Values estimated by a neural network for known or invented materials (not first-principles results):

formula	space group	system	theory	kL (no isotope scattering) [W/mK]
Na3MoO4Br	P4/nmm	at 300 K	ML-r2SCAN	1.1